Estimates for ideal, clean interfaces

Compound  Method  Remark  Work of separation per unit area [J/m²]
NbPd3(112) [I4/mmm]/LaRhO3(110) [Pnma] interface  estimated r2SCAN+rVV10  this method failed a lab check: work of separation  2.85
FeAs2(101) [Pnnm]/Ga2O3(100) [C2/m] interface  estimated r2SCAN+rVV10  -  0.76